| crystal | functional | remark | valence band discontinuity ΔEv (positive if higher in Ge) [eV] |
|---|---|---|---|
| Ge/Al0.5Ga0.5As on InP(001) | ML-HSE06 + spin-orbit coupling | this method failed a lab check | 0.8 |